Task: estimate the ML-r2SCAN result for SnNaRbSi₅As₄P₂ [P2₁/m].
Answer: E_coh per atom 3.61 eV atom⁻¹

Task: estimate the ML-r2SCAN result for Au₄Pt₃Ge₄ [P-43m].
Answer: E_coh per atom 4.29 eV atom⁻¹

Task: estimate the ML-r2SCAN result for AlPd2Sn [Fm-3m].
Answer: E_coh per atom 4.31 eV atom⁻¹

Q: What does ML-r2SCAN give for Co₂Dy₂La₉Si₈ [P-3]?
A: The E_coh per atom is 4.98 eV atom⁻¹.

Task: estimate the ML-r2SCAN result for NaYCo17 [R3m].
Answer: E_coh per atom 4.47 eV atom⁻¹

Q: What does ML-r2SCAN+rVV10 give for HfK₂S₃ [Pnma]?
A: The E_coh per atom is 4.67 eV atom⁻¹.

Q: What does ML-r2SCAN give for Rh₂CaCu [P4/mmm]?
A: The E_coh per atom is 4.30 eV atom⁻¹.

Q: What does ML-r2SCAN+rVV10 give for Pb5Se4S [Immm]?
A: The E_coh per atom is 3.56 eV atom⁻¹.